These calculated values have been blurred a little, so none is exact

approximate HSE06 predicts that F at a site normally held by O and the N_O substitutional defect side by side in rutile SnO2 (space group P42/mnm) (remark: F_O–N_O(+5) may not be converged; the host may rearrange around F_O–N_O(+5)) has a ε(+5/+1) referenced to the valence band edge of 0.35 eV.
approximate HSE06 gives Ge on Ga's site next to interstitial N in wurtzite GaN a ε(+2/+1) above the valence band maximum of 1.45 eV.
approximate HSE06 gives a nearest-neighbor pair of S on the O site and a F atom occupying an O site in monoclinic HfO2 (remark: F_O–S_O(+5) may not be converged; a level of F_O–S_O may be missing) a transition level above valence band (+5/+3) of 2.05 eV.
approximate HSE06 predicts that the P_Si substitutional defect directly beside substitutional P on the Si site in zircon (ZrSiO4) has a position of the +2/0 level above the VBM of 5.78 eV.
approximate HSE06 gives the Be_In-C_P pair in zinc-blende InP (remark: Be_In–C_P(+3) has rearranged away from the named sites) a (+3/-1) level measured from the valence band maximum of 0.1 eV.
approximate HSE06 gives substitutional Mg on the Zr sublattice in monoclinic ZrO2 (remark: the host may rearrange around Mg_Zr(+2); the host may rearrange around Mg_Zr(+1)) a thermodynamic +2/+1 level above the valence band of 0.6 eV.
approximate HSE06 gives a complex of the lanthanum vacancy and a vacant oxygen site in hexagonal La2O3 (space group P-3m1) a (-1/-2) level measured from the valence band maximum of 4.48 eV.
approximate HSE06 predicts that the 1NN complex of Zr substituting for Y with the Zr_Y substitutional defect in bixbyite Y2O3 has a ε(-1/-2) above the valence band maximum of 5.52 eV.
approximate HSE06 gives interstitial H beside a missing Al atom in rhombohedral LaAlO3 (space group R-3c) (remark: the host may rearrange around v_Al–H_i(+1); the host may rearrange around v_Al–H_i(0)) a transition level above valence band (+1/0) of 0.75 eV.
approximate HSE06 gives N on C's site next to a vacancy of Si in 4H-SiC (remark: N_C–v_Si can rearrange into a lower defect) a (0/-1) level measured from the valence band maximum of 1.62 eV.
approximate HSE06 predicts that C on the N sublattice and one C atom in place of a host N atom on neighbouring sites in h-BN has a ε(0/-1) referenced to the valence band edge of 2.17 eV.
approximate HSE06 gives B on Si's site next to Zn on Si's site in diamond cubic Si a location of ε(0/-1) above the valence band edge of 0.04 eV.
approximate HSE06 gives a single H interstitial paired with a single Cl atom replacing O at nearest-neighbour distance in Cu2O (space group Pn-3m) a location of ε(-1/-2) above the valence band edge of 2.17 eV.
approximate HSE06 gives a vacancy on the Sc site in bixbyite Sc2O3 a position of the 0/-3 level above the VBM of 1.44 eV.
approximate HSE06 gives the B_Ga-V_Ga pair in zinc-blende GaAs (remark: B_Ga–v_Ga can rearrange into a lower defect) a transition level for -2/-3 relative to the VBM of 0.67 eV.
approximate HSE06 gives Hf substituting for Ga as a nearest neighbour of one S atom in place of a host O atom in beta-Ga2O3 (remark: Hf_Ga–S_O(+5) may not be converged; the host may rearrange around Hf_Ga–S_O(+5)) a ε(+5/+3) referenced to the valence band edge of 1.26 eV.
approximate HSE06 gives a complex of a Ga atom occupying an Al site and a Zr atom occupying an Al site in wurtzite AlN (space group P63mc) a location of ε(0/-1) above the valence band edge of 5.11 eV.
approximate HSE06 gives an aluminum atom occupying a silicon site in hafnon, HfSiO4 a transition level for 0/-1 relative to the VBM of 0.65 eV.
approximate HSE06 predicts that a complex of the Mg-on-Hf substitution and one N atom in place of a host O atom at nearest-neighbour separation in HfZrO4 (space group Pc) (an ordered alloy) (remark: the host may rearrange around Mg_Hf–N_O(0)) has an energy of the 0/-1 transition above the valence band top of 2.34 eV.
approximate HSE06 predicts that F substituting for O directly beside a vacant Ti site in rutile TiO2 (remark: sensitive to the host's soft mode; the host may rearrange around F_O–v_Ti(+1); F_O–v_Ti can rearrange into a lower defect) has a +1/-3 charge-state transition energy above the VBM of 0.97 eV.